According to ML-r²SCAN+rVV10, La8N4GeTe3 [R-3m] has an interband part of Im ε(ω) at a photon energy of 5 eV of 8.2. According to ML-r2SCAN, Sr2NbN3 [C2/c] (T = 300 K) has a frequency at 50% cumulative lattice thermal conductivity of 50 1/cm. According to ML-r²SCAN+rVV10, C2/c NdNbO4(22-1) on P4/nmm TmOI(001) has an interface dipole potential of 0.4 eV. According to ML-r2SCAN, YTi2Ga2Pt [P1] has an unscreened Drude plasma energy of 2.1 eV.